Estimates from a network trained on simulations for materials that may not exist.

1. Li3LaN2 (Pmc21): ML-r²SCAN+rVV10 isotopically pure average lattice thermal conductivity at 300 K (r2SCAN, BTE) 2.97 W m⁻¹ K⁻¹
2. VSe2Br2 (P-1): ML-r²SCAN+rVV10 valence-band hole effective mass 3.8 m_0
3. amorphous Si59Sr24Zr9B8 oxide: ML-DFT-r2SCAN (remark: a learned potential made the glass) static relative permittivity 7.38
4. Sr3Pt4Zn7 (C2/m), (001) facet: ML-r²SCAN+rVV10 surface energy 1.00 J m-2
5. amorphous Si–Ti–Sr–O (26.2 at.% Si, 4.8 at.% Ti, 3.4 at.% Sr and 65.5 at.% O): ML-r²SCAN+rVV10 (remark: a learned potential made the glass) elastic modulus (E) 63 GPa
6. Cs3LiBi2O5 (Cm): ML-r²SCAN+rVV10 formation energy from the elements -1.55 eV per atom
7. Mn3Cr2O8 (C2/m): ML-r²SCAN+U shear modulus 83 GPa
8. La3B glass: ML-DFT-r2SCAN (remark: a learned potential made the glass; the modulus is about 15% above a fully relaxed glass's) elastic modulus (E) 30.8 GPa